AgFeO4Y2 (space group P-6m2, No. 187) by ML-r2SCAN meta-GGA -> highest LO phonon frequency at Γ 675 cm-1
BHNaO5P (space group P-1, No. 2) by ML-r2SCAN meta-GGA -> highest LO phonon frequency at Γ 3488 cm-1
Bi2Se4Zn (space group Fd-3m, No. 227) by ML-r2SCAN+rVV10 -> highest LO phonon frequency at Γ 207 cm-1
Mg2O4Sn (space group Fd-3m, No. 227) by ML-r2SCAN meta-GGA -> highest LO phonon frequency at Γ 731 cm-1